Machine-learning estimates, not calculations

formula  symmetry  system  method  remark  result
bixbyite In2O3  Ia-3  Be on In's site next to interstitial Be  surrogate DFT-HSE06  shallow levels aren't counted  transition level ε(+2/+1) measured down from the CBM 2.33 eV
MgO  -  Mn interstitial migration, 1+ charge state  ML-DFT-HSE06  -  migration barrier 0.43 eV
alpha-quartz O$_{2}$Si  P3$_{2}$21  Na dopant on a Si site paired with H in an interstitial position  ML-predicted DFT-HSE06  -  pair binding energy for Na$_\text{Si}$[+1] + H$_\text{i}$[+1] ⇌ (Na$_\text{Si}$-H$_\text{i}$)[+2] (positive if bound) 1.08 eV
sinoite (N$_{2}$OSi$_{2}$)  -  Re dopant on a Si site paired with a N vacancy  surrogate DFT-HSE06  shallow levels aren't counted  transition level ε(+1/0) measured down from the CBM 4.24 eV
2H-MoS$_{2}$  P6$_{3}$/mmc  Ga dopant on a Mo site paired with a Zn dopant on a Mo site  ML-DFT-HSE06  -  pair binding energy for Ga$_\text{Mo}$[0] + Zn$_\text{Mo}$[0] ⇌ (Ga$_\text{Mo}$-Zn$_\text{Mo}$)[0] (positive if bound) 0.69 eV
theta-Al$_{2}$O$_{3}$  -  Cu in an interstitial position paired with H in an interstitial position  surrogate DFT-HSE06  shallow levels aren't counted  transition level ε(0/-2) measured from the VBM 6.53 eV
GaN  -  As interstitial migration, 1+ charge state  estimated DFT-r2SCAN  -  migration barrier 1.15 eV
Si  -  C in an interstitial position paired with Ni in an interstitial position  ML-estimated DFT-HSE06  -  pair binding energy for C$_\text{i}$[+1] + Ni$_\text{i}$[0] ⇌ (C$_\text{i}$-Ni$_\text{i}$)[+1] (positive if bound) 0.73 eV
Ta  Im-3m  In migration by the vacancy mechanism, bcc, on Ta's site, paired with a vacancy of Ta  ML-DFT-r2SCAN  -  migration barrier 1 eV
β-N$_{4}$Si$_{3}$  P6$_{3}$/m  Ta dopant on a Si site paired with O in an interstitial position  ML-predicted DFT-HSE06  shallow levels aren't counted  transition level ε(-1/-2) measured down from the CBM 0.6 eV
zinc-blende InP  F-43m  Zr on In's site next to a vacancy of P  ML-estimated DFT-HSE06  -  pair binding energy for Zr$_\text{In}$[+1] + V$_\text{P}$[+1] ⇌ (Zr$_\text{In}$-V$_\text{P}$)[+2] (positive if bound) -0.23 eV
cubic O$_{3}$Y$_{2}$  Ia-3  B dopant on an Y site paired with a B dopant on an Y site  ML-DFT-HSE06  shallow levels aren't counted  transition level ε(+1/0) measured from the VBM 1.36 eV
monoclinic Ga$_{2}$O$_{3}$  -  Cl dopant on an O site paired with a Mo dopant on a Ga site  estimated DFT-HSE06  -  pair binding energy for Cl$_\text{O}$[+1] + Mo$_\text{Ga}$[+2] ⇌ (Cl$_\text{O}$-Mo$_\text{Ga}$)[+3] (positive if bound) -1.03 eV
cubic Cu$_{2}$O  Pn-3m  Si dopant on a Cu site paired with a Cu interstitial  estimated DFT-HSE06  -  pair binding energy for neutral pair from neutral constituents (positive if bound) 1.59 eV
TeZn  -  Ga dopant on a Zn site paired with Li in an interstitial position  surrogate DFT-HSE06  -  pair binding energy for neutral pair from neutral constituents (positive if bound) 0.95 eV
zinc-blende ZnS  F-43m  B on Zn's site next to W on Zn's site  ML-predicted DFT-HSE06  -  pair binding energy for n-type limit, E$_{F}$ = E$_{c}$ (positive if bound) 0.71 eV
cubic O$_{3}$Sc$_{2}$  -  C dopant on an O site paired with a C dopant on an O site  surrogate DFT-HSE06  shallow levels aren't counted  transition level ε(+6/+2) measured from the VBM 1.94 eV
monoclinic HfO$_{4}$Zr  Pc  Ag dopant on a Zr site paired with an Y dopant on a Zr site, long-range-ordered alloy  estimated DFT-HSE06  shallow levels aren't counted  transition level ε(-2/-3) measured from the VBM 1.83 eV
hcp Ti  -  diffusion of Ti-site C via Ti vacancies  surrogate DFT-r2SCAN  -  migration barrier 1.55 eV
2H-Se$_{2}$W  -  S dopant on a Se site paired with C in an interstitial position  ML-estimated DFT-HSE06  shallow levels aren't counted  transition level ε(+2/+1) measured from the VBM 0.67 eV
fluorite-type NiSi$_{2}$  -  diffusion of Ni-site Ge via Ni vacancies  ML-DFT-r2SCAN  -  migration barrier 3.21 eV
zinc-blende AsB  -  C interstitial migration, 2+ charge state  surrogate DFT-r2SCAN  -  migration barrier 1.21 eV
wurtzite AlN  P63mc  Be on Al's site next to La on Al's site  ML-predicted DFT-HSE06  shallow levels aren't counted  transition level ε(+1/0) measured down from the CBM 4.96 eV
zinc-blende SiGe  F-43m  Zn on Si's site next to interstitial F, an ordered alloy  surrogate DFT-HSE06  -  pair binding energy for neutral pair from neutral constituents (positive if bound) 1.34 eV
CdTe  -  Mo interstitial migration, neutral charge state  ML-DFT-r2SCAN  -  migration barrier 0.78 eV
AsGa  -  Ga vacancy paired with Ni in an interstitial position  surrogate DFT-HSE06  -  pair binding energy for V$_\text{Ga}$[-3] + Ni$_\text{i}$[0] ⇌ (V$_\text{Ga}$-Ni$_\text{i}$)[-3] (positive if bound) 0.82 eV
wurtzite ZnO  P63mc  C on O's site next to S on O's site  surrogate DFT-HSE06  -  pair binding energy for C$_\text{O}$[+2] + S$_\text{O}$[0] ⇌ (C$_\text{O}$-S$_\text{O}$)[+2] (positive if bound) 0.9 eV
m-HfO$_{2}$  -  Y dopant on a Hf site paired with an O interstitial  surrogate DFT-HSE06  -  pair binding energy for Y$_\text{Hf}$[-1] + O$_\text{i}$[+2] ⇌ (Y$_\text{Hf}$-O$_\text{i}$)[+1] (positive if bound) 0.94 eV
tetragonal O$_{2}$Zr  -  diffusion of Zr-site Sn via Zr vacancies, 4- charge state  surrogate DFT-r2SCAN  -  migration barrier 2.87 eV
cubic BN  F-43m  Ti dopant on a B site paired with Fe in an interstitial position  surrogate DFT-HSE06  -  pair binding energy for E$_{F}$ = E$_{v}$ + E$_{g}$/2 (positive if bound) 0.15 eV
α-OSn  -  Fe dopant on a Sn site paired with a Zn dopant on a Sn site  ML-DFT-HSE06  -  pair binding energy for Fe$_\text{Sn}$[+1] + Zn$_\text{Sn}$[0] ⇌ (Fe$_\text{Sn}$-Zn$_\text{Sn}$)[+1] (positive if bound) 0.27 eV
monoclinic GaInO$_{4}$Zn  P2/m  B dopant on an In site paired with a Sb dopant on an In site, long-range-ordered alloy  estimated DFT-HSE06  -  pair binding energy for B$_\text{In}$[0] + Sb$_\text{In}$[+2] ⇌ (B$_\text{In}$-Sb$_\text{In}$)[+2] (positive if bound) 0.27 eV